Learned estimates of DFT results

With an ML model of a dielectric-dependent hybrid + spin-orbit coupling, we obtain for the β-Al0.5In0.25Ga1.25O3–β-Al1.5In0.25Ga0.25O3 heterointerface on β-AlIn0.25Ga0.75O3(−201) (remark: this method failed a lab check) a conduction band lineup (second layer measured from the first layer) of 0.7 eV. With an ML model of a dielectric-dependent hybrid + spin-orbit coupling, we obtain for the PbHf0.75Sn0.25O3–K0.5Ag0.5NbO3 heterointerface on PbGeSe3(001) (remark: this method failed a lab check) a conduction band lineup (second layer measured from the first layer) of -1.0 eV. Calculations on the PbTiO3–LaScO3 heterointerface on Ba0.5Pb0.5TiO3(001) with an ML model of a dielectric-dependent hybrid + spin-orbit coupling (remark: this method failed a lab check) yield a conduction band lineup (second layer measured from the first layer) of 2.8 eV. With an ML model of a dielectric-dependent hybrid + spin-orbit coupling, we obtain for the Sr0.5Pb0.5TiO3–Ba0.5Ca0.5ZrO3 heterointerface on NdScO3(001) (remark: this method failed a lab check) a conduction band lineup (second layer measured from the first layer) of 1.5 eV. With an ML model of a dielectric-dependent hybrid + spin-orbit coupling, we obtain for KTa0.5Nb0.5O3/PbZrO3 on LaAl0.25Sc0.75O3(001) (remark: this method failed a lab check) a conduction band lineup (second layer measured from the first layer) of 0.9 eV. Calculations on KNbO3/AgTa0.25Nb0.75O3 on K0.5Na0.5NbO3(001) with an ML model of a dielectric-dependent hybrid + spin-orbit coupling (remark: this method failed a lab check) yield a conduction band lineup (second layer measured from the first layer) of 0.1 eV. Calculations on the BaHf0.5Ge0.5O3–CaHfO3 heterointerface on CaZrO3(001) with an ML model of a dielectric-dependent hybrid + spin-orbit coupling (remark: this method failed a lab check) yield a conduction band lineup (second layer measured from the first layer) of 0.3 eV. With an ML model of a dielectric-dependent hybrid + spin-orbit coupling, we obtain for the β-Al1.5Ga0.5O3–β-Lu1.25Sc0.75O3 heterointerface on β-In0.25Ga1.75O3(−201) (remark: this method failed a lab check) a conduction band lineup (second layer measured from the first layer) of 0.8 eV. With an ML model of a dielectric-dependent hybrid + spin-orbit coupling, we obtain for KTa0.25Sb0.75O3/Ba0.5Sr0.5Hf0.25Ti0.75O3 on KTa0.75Sb0.25O3(001) (remark: this method failed a lab check) a conduction band lineup (second layer measured from the first layer) of 1.2 eV. Calculations on SrZrO3/KNbO3 on LaInO3(001) with an ML model of a dielectric-dependent hybrid + spin-orbit coupling (remark: this method failed a lab check) yield a conduction band lineup (second layer measured from the first layer) of -2.5 eV. With an ML model of a dielectric-dependent hybrid + spin-orbit coupling, we obtain for the CaZr0.75Sn0.25O3–Sr0.5Pb0.5TiO3 heterointerface on BaSn0.5Ti0.5O3(001) (remark: this method failed a lab check) a conduction band lineup (second layer measured from the first layer) of -2.2 eV. Calculations on the SrTi0.75Ge0.25O3–K0.5Na0.5TaO3 heterointerface on LaAl0.5Sc0.5O3(001) with an ML model of a dielectric-dependent hybrid + spin-orbit coupling (remark: this method failed a lab check) yield a conduction band lineup (second layer measured from the first layer) of 0.0 eV. With an ML model of a dielectric-dependent hybrid + spin-orbit coupling, we obtain for the β-Al1.5Ga0.5O3–β-Al0.5In0.25Ga1.25O3 heterointerface on β-Al0.75Ga1.25O3(001) (remark: this method failed a lab check) a conduction band lineup (second layer measured from the first layer) of -1.2 eV. With an ML model of a dielectric-dependent hybrid + spin-orbit coupling, we obtain for KSbO3/Ba0.5Sr0.5Hf0.25Ti0.75O3 on PrScO3(001) (remark: this method failed a lab check) a conduction band lineup (second layer measured from the first layer) of 2.6 eV. With an ML model of a dielectric-dependent hybrid + spin-orbit coupling, we obtain for the β-Al0.25In1.75O3–β-Al0.5Ga1.5O3 heterointerface on β-Ga2O3(−201) (remark: this method failed a lab check) a conduction band lineup (second layer measured from the first layer) of 0.9 eV. With an ML model of a dielectric-dependent hybrid + spin-orbit coupling, we obtain for the LaGaO3–BiAl0.25Sc0.75O3 heterointerface on LaAl0.75Sc0.25O3(001) (remark: this method failed a lab check) a conduction band lineup (second layer measured from the first layer) of -1.2 eV. Calculations on the β-Al1.5Ga0.5O3–β-AlGaO3 heterointerface on β-Ga2O3(010) with an ML model of a dielectric-dependent hybrid + spin-orbit coupling (remark: this method failed a lab check) yield a conduction band lineup (second layer measured from the first layer) of -0.4 eV. With an ML model of a dielectric-dependent hybrid + spin-orbit coupling, we obtain for Y0.5Bi0.5Al0.25In0.75O3/Ba0.5Sr0.5HfO3 on SrTiO3(001) (remark: this method failed a lab check) a conduction band lineup (second layer measured from the first layer) of 0.5 eV. With an ML model of a dielectric-dependent hybrid + spin-orbit coupling, we obtain for the LaGa0.25Y0.75O3–Ba0.5Pb0.5ZrO3 heterointerface on LaScO3(001) (remark: this method failed a lab check) a conduction band lineup (second layer measured from the first layer) of -1.9 eV. With an ML model of a dielectric-dependent hybrid + spin-orbit coupling, we obtain for β-In0.5Ga1.5O3/β-Ga2O3 on β-Al0.5In0.25Ga1.25O3(001) (remark: this method failed a lab check) a conduction band lineup (second layer measured from the first layer) of 0.3 eV. With an ML model of a dielectric-dependent hybrid + spin-orbit coupling, we obtain for PbZr0.25Ti0.75O3/LaLuO3 on GdScO3(001) (remark: this method failed a lab check) a conduction band lineup (second layer measured from the first layer) of 3.7 eV. With an ML model of a dielectric-dependent hybrid + spin-orbit coupling, we obtain for Sr0.5Pb0.5Hf0.5Ti0.5O3/LaScO3 on BaSn0.75Ti0.25O3(001) (remark: this method failed a lab check) a conduction band lineup (second layer measured from the first layer) of 1.8 eV. Calculations on β-Ga2O3/β-Al0.25Ga1.75O3 on β-Al1.25In0.25Ga0.5O3(001) with an ML model of a dielectric-dependent hybrid + spin-orbit coupling (remark: this method failed a lab check) yield a conduction band lineup (second layer measured from the first layer) of 0.2 eV. Calculations on the K0.5Ag0.5NbO3–NaTaO3 heterointerface on SrZr0.25Ti0.75O3(001) with an ML model of a dielectric-dependent hybrid + spin-orbit coupling (remark: this method failed a lab check) yield a conduction band lineup (second layer measured from the first layer) of 1.0 eV. Calculations on the PbZrO3–CaSnO3 heterointerface on AgNbO3(001) with an ML model of a dielectric-dependent hybrid + spin-orbit coupling (remark: this method failed a lab check) yield a conduction band lineup (second layer measured from the first layer) of 0.1 eV. Calculations on the KTa0.5Sb0.5O3–CaZr0.75Ti0.25O3 heterointerface on Y0.5Bi0.5ScO3(001) with an ML model of a dielectric-dependent hybrid + spin-orbit coupling (remark: this method failed a lab check) yield a conduction band lineup (second layer measured from the first layer) of 0.2 eV. Calculations on the AgNbO3–KTaO3 heterointerface on GdScO3(001) with an ML model of a dielectric-dependent hybrid + spin-orbit coupling (remark: this method failed a lab check) yield a conduction band lineup (second layer measured from the first layer) of 0.6 eV. With an ML model of a dielectric-dependent hybrid + spin-orbit coupling, we obtain for β-Al0.25In0.5Ga1.25O3/β-Ga2O3 on β-Ga2O3(010) (remark: this method failed a lab check) a conduction band lineup (second layer measured from the first layer) of 0.3 eV. With an ML model of a dielectric-dependent hybrid + spin-orbit coupling, we obtain for the SrTiO3–Ba0.5Sr0.5TiO3 heterointerface on PbSnO3(001) (remark: this method failed a lab check) a conduction band lineup (second layer measured from the first layer) of -0.1 eV. Calculations on the LaLuO3–YLuO3 heterointerface on PbTiO3(001) with an ML model of a dielectric-dependent hybrid + spin-orbit coupling (remark: this method failed a lab check) yield a conduction band lineup (second layer measured from the first layer) of -0.2 eV. Calculations on NaNbO3/Ba0.5Ca0.5Sn0.75Ti0.25O3 on LSAT(001) with an ML model of a dielectric-dependent hybrid + spin-orbit coupling (remark: this method failed a lab check) yield a conduction band lineup (second layer measured from the first layer) of 1.5 eV. Calculations on the BaZr0.25Hf0.75O3–La0.5Bi0.5In0.5Y0.5O3 heterointerface on La0.5Bi0.5In0.5Y0.5O3(001) with an ML model of a dielectric-dependent hybrid + spin-orbit coupling (remark: this method failed a lab check) yield a conduction band lineup (second layer measured from the first layer) of -0.4 eV.